Estimates from a network trained on simulations

compound  space group  theory  real refractive index (589 nm)
Mn$_{3}$SeO$_{8}$  P6$_{3}$mc, No. 186  ML-r²SCAN+U shifted to the HSE06 gap  2.70